Output of a DFT surrogate for materials that may not exist (not simulated directly)

ML-r²SCAN+rVV10 predicts that the Sc2O3 (110) (bixbyite type)/Li (110) interface (remark: this method failed a lab check) has an ideal work of separation (W_sep) of 1.2 J m-2.